Estimates, from a fitted model

For each compound: ML-estimated atomic volume [Å³ per atom]; ML-estimated formation enthalpy [eV/atom]; ML-estimated thermal conductivity [W/(m K)]
W2Cs2S3O16 is 15.9 -1.9 1.8
Cu4KAsO4 is 14.5 -1.0 0.9
BiLiNCl3O3 is 18.2 -0.9 0.9
Na0.639Ag0.071CoO2 (P63/mmc, #194) is 10.6 -1.4 6.0
La2Cd6Si4Pd (R-3m, #166) is 21 -0.41 13
YbMg3B3S9 is 18.9 -1.3 2.5
Er2S4O11 is 15.1 -2.2 2.1
Na5CsPSe3O3 is 22 -1.7 0.9
Tl3SnHF8 is 16.8 -2.1 0.56
PtNbB is 12.6 -0.70 19
Al2Hg3O6 is 13.1 -1.8 3.6
AlB6H6O2Br6 is 18.4 -0.8 1.4
Sn6CdRb6TeS15 is 30 -0.9 0.64
AsH4AuNO4F is 11.1 -0.8 1.0
AgHCs2O2 is 23 -1.1 0.64
PbC2I3S4Se2 is 29 -0.03 0.76
Si0.97Ge0.03Bi4Te7 is 32 -0.19 0.8
P21/c K2Ag4Pt3Br12O24 is 17.5 -0.35 1.0
La2Hf0.28Zr1.72O7 is 14.2 -3.9 1.7
CrAgK2F6 (Fm-3m, #225) is 15.3 -2.7 1.0
Rb3GeAsSe7 is 31 -0.73 0.55
K3BSb2 is 36 -0.35 1.4
TaGa2 is 17.0 -0.21 14
TlNdS2 is 27 -1.7 1.2